Values estimated by a neural network for possibly hypothetical materials (not simulated directly)

| crystal | symmetry | theory | net spin moment [μ_B/atom] |
|---|---|---|---|
| rhombohedral V₃CoO₆F₃ | R3m | ML-r2SCAN+U | 0.01 |